compound, symmetry, case, method, remark, result
BiRbS2, "R-3m, rhombohedral", "bismuth vacancy defect, at the defect's most favorable μ limit", ML-r2SCAN+rVV10 with HSE06 band edges, further charges may be stable, formation energy with Fermi level in mid gap 1.9 eV
BAs(001)/ScRh3 interface, -, -, ML-r2SCAN with HSE06 band edges, this method failed a lab check, electron barrier 1.2 eV
AlSI, Pnma, -, ML-r2SCAN+rVV10, -, bulk modulus 18 GPa
CdCu2P4Si, "Pc, monoclinic", -, ML-r2SCAN, -, shear modulus 45 GPa
O6Sr2TaTm, "Imm2, orthorhombic", (100) surface, ML-r2SCAN, 4f levels left out, ionization energy 5.6 eV
Ge2KO6Sc, "C2/c, monoclinic", -, ML-r2SCAN+U and HSE06, -, static permittivity 9
"(Ti,Y)Ox-inserted amorphous SiO2/HfO2 (inserted cations: 50% Ti, 50% Y)", -, -, ML-r2SCAN, a learned potential made the glass; this method failed a lab check; the HfO2 is largely crystalline, threshold shift -0.18 V
HgInMg, "P-62m, hexagonal", (10-10) surface, ML-r2SCAN, -, work function 4.0 eV